Estimated by a model fitted to DFT

Within ML-r²SCAN+rVV10, NdMg2 (111) [Fd-3m] on PrAlO3 (0001) [R-3c] (remark: this method failed a lab check: work of separation) is found to have a work of separation of 1.6 J/m².

Pm-3m RuAl(100) on P21/c MoO2(010) was studied in ML-r²SCAN+rVV10, where its work of separation equals 2.7 J/m².

Within ML-r²SCAN+rVV10, Rh (111) [Fm-3m] on TiRu (110) [Pm-3m] is found to have a work of separation of 5.4 J/m².

Within ML-r²SCAN+rVV10, ZrRh3 (111) [Pm-3m] on WC (11-20) [P-6m2] is found to have a work of separation of 5.5 J/m².

Within ML-r²SCAN+rVV10, ScB12 (110) [Fm-3m] on TiSi2 (021) [Cmcm] is found to have a work of separation of 2.9 J/m².

Within ML-r²SCAN+rVV10, LaAlO3 (10-11) [R-3c] on BaI2 (001) [Pnma] is found to have a work of separation of 0.9 J/m².

P21/c Pt5Se4(001) on I4/mcm Zr2Ni(211) was studied in ML-r²SCAN+rVV10, where its work of separation equals 3.1 J/m².

Within ML-r²SCAN+rVV10, TaC (100) [Fm-3m] on Y2C3 (100) [I-43d] is found to have a work of separation of 1.8 J/m².

Within ML-r²SCAN+rVV10, R-3m Ba3V2O8(01-12) on I-42d CuGaSe2(110) is found to have a work of separation of 0.8 J/m².

Fm-3m Al(111) on P-3m1 ZrS2(0001) was studied in ML-r²SCAN+rVV10 (remark: this method failed a lab check: work of separation), where its work of separation equals 0.6 J/m².

La (100) [Fm-3m] on Cu3Au (111) [Pm-3m] was studied in ML-r²SCAN+rVV10, where its work of separation equals 2.6 J/m².

Within ML-r²SCAN+rVV10, YIr2 (111) [Fd-3m] on Ca4As2O (101) [I4/mmm] (remark: this method failed a lab check: work of separation) is found to have a work of separation of 1.9 J/m².